A machine-learned model estimated all of the following values to approximate the stated functional; they are not calculations or measurements. Some random noise has been added.

Within ML-predicted r2SCAN+rVV10, the relaxed work of separation for Pd(111) on spinel-type MgAl2O4(001) with 12.3 atoms/nm² of F where the two meet (remark: this method failed a lab check: a work of adhesion's change between two substrates) comes to 1.0 J/m2.
Next is the nearest-neighbour configuration of substitutional C on the Al site and Ca on the Al sublattice in AlN, where ML-predicted HSE06 puts the pair binding energy (energy of the isolated neutral defects minus that of the neutral pair) at 4.6 eV.
We consider a defect pair in monoclinic HfO2 with one Ag atom in an interstitial position next to a single Co interstitial, for which the ML-predicted HSE06 pair stabilization energy (energy saved by combining two neutral defects into a neutral complex) is about 0.47 eV.
When interstitial Cu bound to a dopant-vacancy complex of composition Zn4V in Si (remark: all defects neutral) is treated with ML-predicted HSE06, the incremental interstitial binding energy is 2.1 eV.
For an interface between Ag (fcc) and Si(110) containing Zn occupying one Si site (remark: an idealized interface), the best-site segregation energy expected from ML-predicted r2SCAN is about -1.7 eV.
Property: segregation energy per atom (most stable interface position minus a position inside the semiconductor); system: a substitutional As atom located at the SiGe(110)/TiSi2 boundary (remark: an idealized interface); ML-predicted r2SCAN value: -1.35 eV.
Within the ML-predicted HSE06 approximation, the association energy (energy released on pairing, with all species neutral) for the 1NN complex of one As atom in place of a host Se atom with In substituting for W in monolayer WSe2 takes the value 0.8 eV.
When Na(110) on litharge-type SnO(001) with 10.4 Mn atoms per square nanometre trapped beneath the film (remark: this method failed a lab check: a work of adhesion's change between two substrates) is treated with ML-predicted r2SCAN+rVV10, the relaxed adhesion energy (work per area to split the interface, minimized over which surface keeps the impurity) is 0.4 J/m2.
Estimated pair binding energy (neutral charge states, negative if unbound) for one As atom in place of a host Ce atom next to an extra Pt atom between lattice sites in fluorite CeO2 (ML-predicted HSE06): 3.9 eV.
ML-predicted r2SCAN+rVV10 | a film of Bi(0001) on MoO2(-101) (tugarinovite structure) with 4.4 atoms of C per square nanometre at the interface (remark: this method has passed no lab check, and failed one on pairs that react) | relaxed work of adhesion | 0.3 J/m2
The relaxed separation work for Ag(001)/quartz-type SiO2(0001) with an amount of Mn equivalent to 0.83 ML between film and substrate (remark: this method failed a lab check: a work of adhesion's change between two substrates), according to ML-predicted r2SCAN+rVV10, is 0.46 J/m².
The predicted impurity-modified work of separation for Sr-ended SrMoO3(001) (cubic perovskite structure) coated with Cu(001), with 8.9e14 atoms/cm² of H at the boundary (remark: not checked against measurements), using ML-predicted r2SCAN, is about 0.81 J/m².
Note on Mn at a site normally held by Ge and Cr on a host lattice site in adjacent positions in the Ge lattice: binding energy (cost of moving the two defects far apart, all species neutral) with ML-predicted HSE06 is about 2.1 eV.
ML-predicted HSE06 predicts the neutral binding energy (referenced to the two isolated neutral defects, positive if pairing is favoured) for the 1NN complex of the H-on-Ge substitution with Pt at an interstitial site in germanium to be 3.31 eV.
If ML-predicted HSE06 is used for the nearest-neighbour pair of As on the O sublattice and the Sc interstitial in α-Al2O3, the resulting pair binding strength (energy by which the neutral pair lies below its separate neutral constituents) is about 6.62 eV.
Modelling the 1NN complex of Cd at a site normally held by Si with an interstitial Ag atom in β-Si3N4 with ML-predicted HSE06, one finds that the binding energy (neutral pair relative to its separate neutral parts, positive if bound) is 4.26 eV.
